* NaTaₓNb₁₋ₓO₃ (x = 0.5)/BaₓSr₁₋ₓTiO₃ (x = 0.5) heterostructure, pseudomorphic on AgNbO₃(001): an ML model of a dielectric-dependent hybrid+SOC (remark: this method failed a lab check) Ev(NaTa₀.₅Nb₀.₅O₃) - Ev(Ba₀.₅Sr₀.₅TiO₃) -0.44 eV
* KTaₓNb₁₋ₓO₃ (x = 0.5)/SrZrO₃ heterostructure, pseudomorphic on LaScO₃(001): an ML model of a dielectric-dependent hybrid+SOC (remark: this method failed a lab check) Ev(KTa₀.₅Nb₀.₅O₃) - Ev(SrZrO₃) 0.55 eV
* Sr₀.₅Pb₀.₅Sn₀.₇₅Ti₀.₂₅O₃/PbTiO₃ heterostructure, pseudomorphic on KNbO₃(001): an ML model of a dielectric-dependent hybrid+SOC (remark: this method failed a lab check) Ev(Sr₀.₅Pb₀.₅Sn₀.₇₅Ti₀.₂₅O₃) - Ev(PbTiO₃) -0.41 eV
* Ba₀.₅Sr₀.₅Sn₀.₂₅Ti₀.₇₅O₃/Ba₀.₅Pb₀.₅Sn₀.₂₅Ti₀.₇₅O₃ heterostructure, pseudomorphic on KTa₀.₇₅Nb₀.₂₅O₃(001): an ML model of a dielectric-dependent hybrid+SOC (remark: this method failed a lab check) Ev(Ba₀.₅Sr₀.₅Sn₀.₂₅Ti₀.₇₅O₃) - Ev(Ba₀.₅Pb₀.₅Sn₀.₂₅Ti₀.₇₅O₃) -0.58 eV
* BaₓPb₁₋ₓZrO₃ (x = 0.5)/Ba₀.₅Sr₀.₅Zr₀.₇₅Sn₀.₂₅O₃ heterostructure, pseudomorphic on LaLuO₃(001): an ML model of a dielectric-dependent hybrid+SOC (remark: this method failed a lab check) Ev(Ba₀.₅Pb₀.₅ZrO₃) - Ev(Ba₀.₅Sr₀.₅Zr₀.₇₅Sn₀.₂₅O₃) 0.91 eV
* PbZrₓTi₁₋ₓO₃ (x = 0.25)/SrHfₓSn₁₋ₓO₃ (x = 0.75) heterostructure, pseudomorphic on LaAl₀.₇₅Ga₀.₂₅O₃(001): an ML model of a dielectric-dependent hybrid+SOC (remark: this method failed a lab check) Ev(PbZr₀.₂₅Ti₀.₇₅O₃) - Ev(SrHf₀.₇₅Sn₀.₂₅O₃) 1.67 eV
* β-AlGaO₃/β-Al₁.₅In₀.₂₅Ga₀.₂₅O₃ heterostructure, pseudomorphic on β-Al₀.₇₅In₀.₂₅GaO₃(2̄01): an ML model of a dielectric-dependent hybrid+SOC (remark: this method failed a lab check) Ev(β-AlGaO₃) - Ev(β-Al₁.₅In₀.₂₅Ga₀.₂₅O₃) 0.00 eV
* KₓAg₁₋ₓTaO₃ (x = 0.5)/LaScO₃ heterostructure, pseudomorphic on LuScO₃(001): an ML model of a dielectric-dependent hybrid+SOC (remark: this method failed a lab check) Ev(K₀.₅Ag₀.₅TaO₃) - Ev(LaScO₃) 0.21 eV
* AgTaₓNb₁₋ₓO₃ (x = 0.25)/Ba₀.₅Ca₀.₅Sn₀.₂₅Ge₀.₇₅O₃ heterostructure, pseudomorphic on SrTiO₃(001): an ML model of a dielectric-dependent hybrid+SOC (remark: this method failed a lab check) Ev(AgTa₀.₂₅Nb₀.₇₅O₃) - Ev(Ba₀.₅Ca₀.₅Sn₀.₂₅Ge₀.₇₅O₃) 0.94 eV
* SrTiO₃/SrSnO₃ heterostructure, pseudomorphic on KTaO₃(001): an ML model of a dielectric-dependent hybrid+SOC (remark: this method failed a lab check) Ev(SrTiO₃) - Ev(SrSnO₃) 1.02 eV
* β-(InₓGa₁₋ₓ)₂O₃ (x = 0.25)/β-Ga₂O₃ heterostructure, pseudomorphic on β-Ga₂O₃(2̄01): an ML model of a dielectric-dependent hybrid+SOC (remark: this method failed a lab check) Ev(β-In₀.₅Ga₁.₅O₃) - Ev(β-Ga₂O₃) 0.31 eV
* KₓAg₁₋ₓTaO₃ (x = 0.5)/LaGaO₃ heterostructure, pseudomorphic on PrScO₃(001): an ML model of a dielectric-dependent hybrid+SOC (remark: this method failed a lab check) Ev(K₀.₅Ag₀.₅TaO₃) - Ev(LaGaO₃) 0.21 eV
* SrₓCa₁₋ₓTiO₃ (x = 0.5)/SrHfO₃ heterostructure, pseudomorphic on AgNbO₃(001): an ML model of a dielectric-dependent hybrid+SOC (remark: this method failed a lab check) Ev(Sr₀.₅Ca₀.₅TiO₃) - Ev(SrHfO₃) 0.67 eV
* Ba0.5Sr0.5HfO3/NaSbO3 on K0.5Na0.5TaO3(001): an ML model of a dielectric-dependent hybrid+SOC (remark: this method failed a lab check) Ev(Ba₀.₅Sr₀.₅HfO₃) - Ev(NaSbO₃) 0.36 eV
* K0.5Na0.5SbO3/La0.5Bi0.5ScO3 on Ba0.5Sr0.5TiO3(001): an ML model of a dielectric-dependent hybrid+SOC (remark: this method failed a lab check) Ev(K₀.₅Na₀.₅SbO₃) - Ev(La₀.₅Bi₀.₅ScO₃) -1.51 eV
* SrTiO₃/NaₓAg₁₋ₓTaO₃ (x = 0.5) heterostructure, pseudomorphic on KTa₀.₂₅Nb₀.₇₅O₃(001): an ML model of a dielectric-dependent hybrid+SOC (remark: this method failed a lab check) Ev(SrTiO₃) - Ev(Na₀.₅Ag₀.₅TaO₃) -0.08 eV